These calculated values have been blurred a little, so none is exact

With approximate HSE06 hybrid DFT, we obtain for Mg on Hf's site next to N on O's site in monoclinic HfO2 (P21/c) a pair binding energy (positive = bound) for (Mg_Hf–N_O)[+2] from Mg_Hf[0] + N_O[+2] of 3.03 eV.
Calculations on Ni_i diffusion in SiC (F-43m, No. 216) (3C, charge state 0) with approximate r2SCAN meta-GGA yield an E_mig for 3D diffusion of 2.29 eV.
With approximate HSE06 hybrid DFT, we obtain for the Cl_O–Sc_Zr center in monoclinic ZrO2 (P21/c, No. 14) a pair binding energy (positive = bound) for neutral defects of 5.35 eV.
With approximate r2SCAN meta-GGA, we obtain for K migration by the interstitial mechanism in Al2O3 (C2/m) (θ-phase, charge +1) a migration barrier along [0 1 0] of 0.86 eV.
With approximate HSE06 hybrid DFT, we obtain for C on Ga's site next to S on N's site in wurtzite GaN (P63mc) a pair binding energy (positive = bound) for (C_Ga–S_N)[+1] from C_Ga[+1] + S_N[+1] + e⁻ of 1.35 eV.
With approximate HSE06 hybrid DFT, we obtain for the Ge_Si–In_Si center in Si (remark: Ge_Si–In_Si(0) may not be converged) a (0/−1) acceptor level above the valence band of 0.24 eV.
With approximate HSE06 hybrid DFT, we obtain for the F_O–Mg_Ga center in β-Ga2O3 a pair binding energy (positive = bound) for (F_O–Mg_Ga)[0] from F_O[+1] + Mg_Ga[−1] of 0.83 eV.
With approximate HSE06 hybrid DFT, we obtain for the C_O–V_O center in ZrHfO4 (Pc, No. 7) (ordered alloy phase) (remark: the host may rearrange around C_O–v_O(+8); C_O–v_O(+8) may not be converged; the host may rearrange around C_O(+6); C_O(+6) may not be converged) a pair binding energy (positive = bound) for (C_O–V_O)[+8] from C_O[+6] + V_O[+2] of -0.04 eV.